Estimated by a model fitted to DFT

## Sm(0001) (P6$_3$/mmc) on a Ba$_3$V$_2$O$_8$(0001) (R-3m) substrate
surrogate r2SCAN+rVV10 results
remark: this method failed a lab check: work of separation
ideal work of separation: 0.89 J/m²

## PdGe(011) (Pnma) on a Nb(110) (Im-3m) substrate
surrogate r2SCAN+rVV10 results
ideal work of separation: 3.27 J/m²

## P-3m1 SrZn2P2(10-11) on Fm-3m NaF(100)
surrogate r2SCAN+rVV10 results
ideal work of separation: 0.42 J/m²

## VIr$_3$(110) (Pm-3m) on a SiC$_2$N$_4$(110) (Pn-3m) substrate
surrogate r2SCAN+rVV10 results
remark: this method failed a lab check: work of separation
ideal work of separation: 1 J/m²

## NiBr$_2$(0001) (R-3m) on a HfO$_2$(100) (P4$_2$/nmc) substrate
surrogate r2SCAN+rVV10 results
ideal work of separation: 0.39 J/m²

## Ti$_3$B$_4$(001) (Immm) on a SrAgP(10-12) (P6$_3$/mmc) substrate
surrogate r2SCAN+rVV10 results
remark: this method failed a lab check: work of separation
ideal work of separation: 1.87 J/m²

## Mo$_2$N(101) (I4$_1$/amd) on a Ga(100) (Cmce) substrate
surrogate r2SCAN+rVV10 results
ideal work of separation: 3.69 J/m²

## P4/nmm PbClF(001) on Fm-3m NaI(100)
surrogate r2SCAN+rVV10 results
ideal work of separation: 0.2 J/m²

## MoO$_2$(101) (P4$_2$/mnm) on a Cr$_2$O$_3$(01-12) (R-3c) substrate
surrogate r2SCAN+rVV10 results
remark: this method failed a lab check: work of separation
ideal work of separation: 3.4 J/m²

## Cu(001) on top of TiSi(110)
surrogate r2SCAN+rVV10 results
remark: this method has passed no lab check, and failed one on pairs that react
ideal work of separation: 2.95 J/m²

## SnF$_4$(001) (I4/mmm) on a PbTiO$_3$(100) (P4mm) substrate
surrogate r2SCAN+rVV10 results
ideal work of separation: 0.71 J/m²

## Ti(10-11) (P6$_3$/mmc) on a MoP(10-11) (P-6m2) substrate
surrogate r2SCAN+rVV10 results
ideal work of separation: 4.64 J/m²

## Cu$_3$Al(001) (Pmmn) on a ZrTe(11-20) (P-6m2) substrate
surrogate r2SCAN+rVV10 results
ideal work of separation: 1.8 J/m²

## Cr$_3$C$_2$(101) (Pnma) on a NbO(100) (Pm-3m) substrate
surrogate r2SCAN+rVV10 results
ideal work of separation: 4.52 J/m²

## Sr$_3$SnO(100) (Pm-3m) on a Co$_2$Si(100) (Pnma) substrate
surrogate r2SCAN+rVV10 results
ideal work of separation: 2.56 J/m²

## PdCoO$_2$(0001) (R-3m) on a PdGa(100) (P2$_1$3) substrate
surrogate r2SCAN+rVV10 results
ideal work of separation: 3.99 J/m²

## TaGe$_2$(10-11) (P6$_2$22) on a LaBO$_3$(100) (Pnma) substrate
surrogate r2SCAN+rVV10 results
remark: this method failed a lab check: work of separation
ideal work of separation: 1.24 J/m²

## Pnma TiSi(110) on Fm-3m DyH2(110)
surrogate r2SCAN+rVV10 results
ideal work of separation: 2.05 J/m²

## Nd$_2$O$_2$Se(0001) (P-3m1) on a Bi$_2$OS$_2$(001) (P4/nmm) substrate
surrogate r2SCAN+rVV10 results
ideal work of separation: 0.5 J/m²

## I4/mmm TiAl3(001) on Fm-3m CoSi2(111)
surrogate r2SCAN+rVV10 results
ideal work of separation: 3.33 J/m²

## Ti$_2$AlC(0001) (P6$_3$/mmc) on a LuMg(100) (Pm-3m) substrate
surrogate r2SCAN+rVV10 results
ideal work of separation: 2.85 J/m²

## Mg(10-10) (P6$_3$/mmc) on a SrO(100) (Fm-3m) substrate
surrogate r2SCAN+rVV10 results
remark: this method failed a lab check: work of separation
ideal work of separation: 0.64 J/m²

## PtSb(10-10) (P6$_3$/mmc) on a PbBrF(001) (P4/nmm) substrate
surrogate r2SCAN+rVV10 results
remark: this method failed a lab check: work of separation
ideal work of separation: 0.26 J/m²

## TmAu(100) (Pm-3m) on a NiAs(10-11) (P6$_3$/mmc) substrate
surrogate r2SCAN+rVV10 results
ideal work of separation: 3.33 J/m²